{"formula": "CsZn4P3", "sg": "P31m", "case": "at 300 K", "xc": "ML-r2SCAN+rVV10", "median group velocity of heat-carrying phonons [km/s]": 2.18}